Predictions of a model fitted to DFT (not calculations).

According to ML-DFT-r2SCAN, a Hf₂Au/CdS(0001) stack has an interface energy of -0.62 J/m².
At the ML-DFT-r2SCAN level, AuGa on AlAs(001) shows an interface energy of 0.71 J/m².